Surrogate-model predictions (not simulated directly):

Within ML-r2SCAN+rVV10 with HSE06 band edges, tetragonal Ti2N(210) deposited on cubic C(110) (remark: this method failed a lab check) is found to have an electron barrier height of 4.33 eV.
Within ML-r2SCAN+rVV10 with HSE06 band edges, Fm-3m Al(100) on Imma MgB7(010) (remark: this method failed a lab check) is found to have an electron barrier height of 0.92 eV.
orthorhombic NiGe(001) deposited on trigonal Mg3Sb2(10-11) was studied in ML-r2SCAN+rVV10 with HSE06 band edges (remark: this method failed a lab check), where its electron barrier height equals 0.21 eV.
tetragonal Co2B(110) deposited on hexagonal Si3N4(10-10) was studied in ML-r2SCAN+rVV10 with HSE06 band edges (remark: this method failed a lab check), where its electron barrier height equals 3.72 eV.